Machine-learning estimates, not calculations

[estimated r²SCAN+rVV10] hexagonal AgCoO2(0001)/hexagonal Si3N4(10-10) stack: interface separation energy = 1.79 J/m²
[estimated r²SCAN+rVV10] monoclinic Pt3Si(11-1)/rhombohedral GeSb2Te4(0001) stack (remark: this method failed a lab check: work of separation): interface separation energy = 1.17 J/m²